Machine-learning estimates, not calculations

[ML-predicted HSE06] cubic diamond (C), In–Bi defect pair (In(C)–Bi(C)) (remark: shallow levels aren't counted): transition level above valence band (+2/+1) = 1.06 eV
[ML-r²SCAN] α-quartz GeO2 [P3121], diffusion of interstitial Cd, q=+2: migration barrier = 0.31 eV
[ML-r²SCAN] ZnSe, diffusion of interstitial Ti, q=+1: migration barrier = 1.01 eV
[ML-predicted HSE06] rhombohedral LaAlO3 [R-3c], W–P defect pair (W(La)–P(La)): binding energy (positive if they attract) (Fermi level at the conduction band's bottom) = 0.82 eV